Provenance: each value below was estimated by a machine-learned model emulating the named method, and none was calculated or measured. Some random noise has been added.

For reference, the ML-r2SCAN+rVV10 relaxed film-substrate work of separation for orthorhombic perovskite-structured LaInO$_3$(100) coated with V(110), with P at a dose of 1.3e15 cm^-2 at the boundary (remark: this method failed a lab check: a work of adhesion's change between two substrates) is 1.2 J m-2.
Evaluating the relaxed interfacial work of separation for an overlayer of TiN(001) on fluorite-structured ThO$_2$(110) with 0.41 ML of C at the buried interface (remark: not checked against measurements) with ML-r²SCAN gives 0.83 J m-2.
With exchange and correlation described by ML-r²SCAN, the relaxed separation work for an interface holding N impurities at 1.2e15 cm⁻² between Al(111) and Zr-terminated aluminium diboride-structured ZrB$_2$(0001) (remark: not checked against measurements) is 3.17 J m-2.
In the ML-r²SCAN description of Co2Si-structured Ni$_2$Si(210) covered first with 6.4e14 atoms/cm² of H and then with Sn(100) (remark: not checked against measurements), the work of separation (relaxed, with the impurity staying on whichever surface gives the lower energy) is 0.73 J m-2.
With the ML-r2SCAN+rVV10 functional, the relaxed interfacial work of separation for Pd(001) on Al$_2$O$_3$(11$\bar{2}$0) (corundum type) with N impurities at 5.6e14 cm⁻² where the two meet (remark: this method failed a lab check: a work of adhesion's change between two substrates) works out to 0.9 J m-2.
The ML-r2SCAN+rVV10 result for the work of separation after relaxation of Ti(0001) deposited over an amount of Al equivalent to 0.13 ML on VSi-terminated A15-structured V$_3$Si(001) (remark: this method has passed no lab check, and failed one on pairs that react) is 4.2 J m-2.
For reference, the ML-r2SCAN+rVV10 relaxed separation work for Pd(111) on Zr-terminated aluminium diboride-structured ZrB$_2$(0001) with 9.9 atoms of B per square nanometre between them (remark: this method has passed no lab check, and failed one on pairs that react) is about 5.3 J m-2.
Note on the Ag(111)/ζ-Fe2N-structured W$_2$C(111) interface after the addition of C at a coverage of 0.46 ML (remark: this method has passed no lab check, and failed one on pairs that react): work of separation (relaxed, with the impurity staying on whichever surface gives the lower energy) with ML-r2SCAN+rVV10 is 1.76 J m-2.
Note that the ML-r2SCAN+rVV10 relaxed work of separation for Cd(0001) deposited over S at a dose of 3.1e14 cm^-2 on SiC(110) (zinc blende type) (remark: this method failed its lab check) is 1.1 J m-2.
For a layer of Ga(010) on a substrate of B-type pentoxide-structured Nb$_2$O$_5$(111) with C at 1.62 monolayer coverage sandwiched between them (remark: not checked against measurements), we find the ML-r²SCAN relaxed work of adhesion to be about 0.5 J m-2.
System: the interface between Ga(010) and FeB-structured TiSi(001) containing Cl at a dose of 1.2e15 cm^-2 (remark: not checked against measurements); functional: ML-r²SCAN; work of separation: 0.3 J m-2.
Modelling wurtzite-structured ZnO(10$\bar{1}$0) coated with Ag(001), with a sheet density of 3.0e14 F atoms per cm² at the boundary (remark: this method failed a lab check: a work of adhesion's change between two substrates) with ML-r2SCAN+rVV10, one finds that the work of separation (relaxed, with the impurity staying on whichever surface gives the lower energy) is about 1.3 J m-2.
For the In(101)/Mo-terminated CuAl2-structured Mo$_2$B(001) junction incorporating 7.6e14 atoms/cm² of B (remark: not checked against measurements), the ML-r²SCAN relaxed separation energy per unit area is 1.5 J m-2.
In the ML-r2SCAN+rVV10 description of Ti-terminated Mn5Si3-structured Ti$_5$Si$_3$(0001) coated with Sr(001), with H at 0.88 monolayer coverage at the boundary (remark: this method has passed no lab check, and failed one on pairs that react), the work of separation is 1.3 J m-2.
Checked the ML-r²SCAN relaxed interfacial work of separation for the Ca(111)/B-terminated CuAl2-structured W$_2$B(001) interface with 8.9e14 S atoms per square centimetre (remark: not checked against measurements) and got 0.7 J m-2.
Note that the ML-r²SCAN relaxed separation energy per unit area for wurtzite-structured BeO(11$\bar{2}$0) coated with Os(0001), with O at a coverage of 0.67 ML at the boundary (remark: not checked against measurements) is 0.1 J m-2.
System: a layer of NiAl(110) on a substrate of rock salt-structured ZrC(001) with N at 8.3 atoms per nm² sandwiched between them (remark: this method has passed no lab check, and failed one on pairs that react); functional: ML-r2SCAN+rVV10; work of separation (relaxed separated slabs minus the joined interface, per unit area, with the impurity on its preferred side): 1.9 J m-2.
Within the ML-r²SCAN approximation, the interfacial work of separation (both surfaces relaxed, impurity retained by the one that binds it more strongly) for Co(0001) on Ti-terminated tetragonal perovskite-structured PbTiO$_3$(100) with 7.7 H atoms per square nanometre where the two meet (remark: not checked against measurements) takes the value 0.9 J m-2.
